Neither calculated nor measured, every value below is a machine-learned model's estimate of what the named method would find. Some random noise has been added.

Question: For a substitutional Nb atom in the first coordination shell of the V_Ge defect in germanium, what is the pair binding strength (energy by which the neutral pair lies below its separate neutral constituents) in ML-estimated HSE06? Answer: 2.59 eV.
ML-estimated HSE06 pair stabilization energy (energy saved by combining two neutral defects into a neutral complex) for the nearest-neighbour pair of an interstitial N atom and Hf on the Si sublattice in Si: about 2.07 eV.
For a system consisting of the Ta interstitial adjacent to Ga on a host lattice site in Si (Fd-3m), the ML-estimated HSE06 defect-pair binding energy (all species neutral, positive for attraction) is about 1.79 eV.
Within the ML-estimated HSE06 approximation, the neutral-pair binding energy (positive when the pair is more stable than its separate neutral parts) for a complex of an extra Ni atom between lattice sites and one Cr atom in place of a host Ge atom at nearest-neighbour separation in germanium takes the value 1.0 eV.
